Estimated by a model fitted to DFT

tungsten carbide-structured MoC (101̄1) with an Au (111) overlayer was studied in ML-estimated r²SCAN+rVV10 (remark: this method has passed no lab check, and failed one on pairs that react), where its work of separation equals 2.71 J/m².
Within ML-estimated r²SCAN+rVV10, L12 HfIr₃ (110)/tetragonal AlGaAs₂ (112) [zincblende (110)] (remark: this method failed a lab check: work of separation) is found to have a work of separation of 3.74 J/m².
Within ML-estimated r²SCAN+rVV10, hexagonal ZrB₂ (112̄0)/L12 HfIr₃ (100) is found to have a work of separation of 5.63 J/m².
Within ML-estimated r²SCAN+rVV10, cubic GaSb (110)/rhombohedral LiRhO₂ (101̄4) is found to have a work of separation of 0.96 J/m².
Within ML-estimated r²SCAN+rVV10, rhombohedral Bi₃Se₄ (0001)/monoclinic BiVO₄ (010) (remark: this method failed a lab check: work of separation) is found to have a work of separation of 0.32 J/m².
Within ML-estimated r²SCAN+rVV10, rock-salt MgO (100)/cubic KZnF₃ (110) is found to have a work of separation of 0.65 J/m².
Within ML-estimated r²SCAN+rVV10, pyrochlore Gd₂Ti₂O₇ (110)/cubic RbAu (110) is found to have a work of separation of 0.69 J/m².
Within ML-estimated r²SCAN+rVV10, cubic LaPb₃ (100)/cubic TiN (100) is found to have a work of separation of 1.15 J/m².
Within ML-estimated r²SCAN+rVV10, P63/mmc Zr(10-11) on P63/mmc MoSe2(0001) (remark: this method failed a lab check: work of separation) is found to have a work of separation of 2.1 J/m².
Within ML-estimated r²SCAN+rVV10, hexagonal Ti (0001)/hexagonal WB₂ (101̄2) is found to have a work of separation of 5.98 J/m².
monoclinic TaSb₂ (001)/rhombohedral Ga₂O₃ (101̄1) was studied in ML-estimated r²SCAN+rVV10 (remark: this method failed a lab check: work of separation), where its work of separation equals 2.34 J/m².
Within ML-estimated r²SCAN+rVV10, P63/mmc NiAs(10-10) on P42/mnm RuIn3(101) (remark: this method failed a lab check: work of separation) is found to have a work of separation of 1.92 J/m².
Within ML-estimated r²SCAN+rVV10, F-43m AlSb(110) on Pnnm CaCl2(100) is found to have a work of separation of 0.78 J/m².
Within ML-estimated r²SCAN+rVV10, fcc Rh (111)/orthorhombic PdGe (011) is found to have a work of separation of 3.17 J/m².
Pm-3m NdHg(110) on Pnnm CaBr2(110) was studied in ML-estimated r²SCAN+rVV10 (remark: this method failed a lab check: work of separation), where its work of separation equals 0.5 J/m².
L10 NbIr (110)/orthorhombic AgCu₂PS₄ (010) was studied in ML-estimated r²SCAN+rVV10 (remark: this method failed a lab check: work of separation), where its work of separation equals 2.5 J/m².
Within ML-estimated r²SCAN+rVV10, cubic Laves phase YPt₂ (100)/A15 Nb₃Au (110) is found to have a work of separation of 3.85 J/m².
Within ML-estimated r²SCAN+rVV10, hexagonal Mg (101̄0)/monoclinic ZrSe₃ (001) (remark: this method failed a lab check: work of separation) is found to have a work of separation of 0.98 J/m².
hexagonal TaSi₂ (0001)/tetragonal MnGa (001) was studied in ML-estimated r²SCAN+rVV10, where its work of separation equals 3.89 J/m².
cubic LaSb (100)/CaFe2O4-type SrIn₂O₄ (001) was studied in ML-estimated r²SCAN+rVV10 (remark: this method failed a lab check: work of separation), where its work of separation equals 1.12 J/m².
Cmcm TiSi2(010) on P-3m1 Sc2C(01-11) was studied in ML-estimated r²SCAN+rVV10, where its work of separation equals 2.66 J/m².
Within ML-estimated r²SCAN+rVV10, orthorhombic YGe₃ (010)/tetragonal Co₂B (101) is found to have a work of separation of 3.58 J/m².
Fm-3m Pd(110) on I4/mcm Ir3Si(110) was studied in ML-estimated r²SCAN+rVV10, where its work of separation equals 4.44 J/m².
Within ML-estimated r²SCAN+rVV10, monoclinic tungsten trioxide-structured WO₃ (010) with an Ag (111) overlayer (remark: this method failed a lab check: a work of adhesion's change between two substrates) is found to have a work of separation of 0.61 J/m².